Estimates from a network trained on simulations for real and hypothetical materials (not calculations)

Within ML-r2SCAN+rVV10 with HSE06 band edges, a Mg-on-Zn antisite defect (MgZn) in ZnMgS2 [Pmn2_1] (under the most favorable growth conditions for the defect) (remark: further charges may be stable) is found to have a defect formation energy at the valence band maximum (q = +2) of 0.73 eV.